Approximate values: calculated results with some random noise added.

Note on a vacancy of Ga next to a vacancy of Sb in zinc-blende GaSb (F-43m): metastable (0/-1) acceptor level above the valence band with approximate r2SCAN is about -0.21 eV.
Evaluating the (0/-1) acceptor level above the valence band for the Zn-Zn pair (Zn(Al)–Zn(Al)) in corundum (alumina) with approximate PBE0 gives 1.58 eV.
Entry for In0.0625Ga0.9375As0.8125Sb0.1875/In0.75Ga0.25As on InP(001): approximate HSE06 with spin–orbit coupling Ec(second layer) - Ec(first layer) = -0.30 eV.
Result for interfacial Sc occupying Al or Ga lattice sites in the AlAs/GaAs(001) heterostructure (0.78·10¹⁴ at./cm²), approximate r2SCAN level, E(solute at interface) − E(solute in bulk AlAs): about 0.04 eV.
Within approximate PBE0, the (+1/0) donor level above the valence band for Al on Si's site next to O on N's site in Si2N2O (Cmc21) comes to about 0.19 eV.
With the approximate HSE06 functional, the (0/-1) acceptor level above the valence band for the N-vacancy pair (N(Ge)–V(Ge)) in germanium-I works out to about 0.53 eV.
Approximate r2SCAN | N migration by the vacancy mechanism in SiC (P63mc, 4H, on Si's site, paired with a vacancy of Si, charge +1) (remark: In r2SCAN a form with the empty site further from the guest, or the host further rearranged, lies up to 0.9 eV below the lowest compact form; In r2SCAN the search met a form with two or more host atoms on other elements' sites, 7.3 eV under the path's top; The program warned of excitonic_instability at the lowest form or on the highest hop, so an electronic state may not be the lowest; At the highest saddle the closed shell isn't the lowest electronic state) | 3D migration energy Em (upper bound) | about 6.9 eV
For reference, the approximate r2SCAN ideal work of separation with unrelaxed surfaces for a-SiO2 with a PtW metal gate (remark: a learned potential made the glass) is 0.77 J/m^2.
Estimated solute segregation energy ΔE_seg referenced to a bulk-like site in Ge for O_i at the Ge/Si(111) heterointerface (1.95·10¹⁴ at./cm²) (approximate r2SCAN): -1.42 eV.
We consider the Si0.5Ge0.5/Si(001) heterojunction with Sn on an interfacial Ge or Si site (1.69·10¹⁴ at./cm²) (remark: the alloy is an ordered stand-in), for which the approximate r2SCAN band offset shift (Si0.5Ge0.5 − Si) is about 0.0 eV.
The approximate HSE06 data give the pairing energy for neutral pair from neutral constituents (energy cost of separating the pair) for the N-N pair (N(Te)–N(Te)) in zinc telluride (F-43m) (remark: a lower state of N_Te–N_Te(-1) may be missing) as about 0.10 eV.
The table lists the approximate PBE0 pairing energy for Sr(Hf) (q = +1) + Zr(Hf) (q = 0) → (Sr(Hf)–Zr(Hf)) (q = +1) (energy cost of separating the pair) for the Sr-Zr pair (Sr(Hf)–Zr(Hf)) in monoclinic hafnium oxide (remark: the host may rearrange around Sr_Hf–Zr_Hf(+1); the host may rearrange around Sr_Hf(+1)) as about -0.35 eV.
The approximate r2SCAN functional places the diffusivity activation energy EA for vacancy-mediated Al diffusion on the Ir sublattice in fcc iridium (Fm-3m) at 3.93 eV.
The table lists the approximate HSE06 solute segregation energy ΔE_seg referenced to a bulk-like site in Ge for Cl as an interstitial at the interface of Ge on Si0.25Ge0.75(001) (1.59×10¹⁴ per cm²) (remark: another sort of site lies lower; the alloy is an ordered stand-in) as about -0.20 eV.
Result for Zn on Al's site next to a vacancy of Al in wurtzite AlN (P63mc) (remark: Zn_Al–v_Al can rearrange into a lower defect; v_Al can rearrange into a lower defect), approximate HSE06 level, pairing energy for neutral pair from neutral constituents (energy cost of separating the pair): about 0.5 eV.
